Surrogate-model predictions

ML-r²SCAN+rVV10 gives Li(100)/Dy(10-10) an ideal work of separation of 1.3 J m-2.
ML-r²SCAN+rVV10 predicts that V3Sb(100)/Nb3Te4(10-10) has an ideal work of separation of 2 J m-2.
ML-r²SCAN+rVV10 gives AlTi4N3(0001)/GdAlO3(001) (remark: this method failed a lab check: work of separation) an ideal work of separation of 2.4 J m-2.
ML-r²SCAN+rVV10 gives Pt2Si3(0001)/TaNi3(100) an ideal work of separation of 3.9 J m-2.
ML-r²SCAN+rVV10 predicts that SrO(100)/MgCl2(0001) has an ideal work of separation of 0.2 J m-2.
ML-r²SCAN+rVV10 predicts that AuSn4(001)/Al(110) has an ideal work of separation of 1.2 J m-2.
ML-r²SCAN+rVV10 gives Ni2Si(100)/W5Si3(110) an ideal work of separation of 4.7 J m-2.
ML-r²SCAN+rVV10 predicts that NbSe2(0001)/Pd3Te2(110) has an ideal work of separation of 0.7 J m-2.
ML-r²SCAN+rVV10 predicts that Zr2Si(101)/HoHg(110) has an ideal work of separation of 2.5 J m-2.
ML-r²SCAN+rVV10 gives NiSb2(010)/GeF2(100) (remark: this method failed a lab check: work of separation) an ideal work of separation of 0.5 J m-2.
ML-r²SCAN+rVV10 gives SnS(100)/RbLaO2(0001) an ideal work of separation of 0.2 J m-2.
ML-r²SCAN+rVV10 gives LaPd3(110)/Ag2F(01-11) an ideal work of separation of 2.3 J m-2.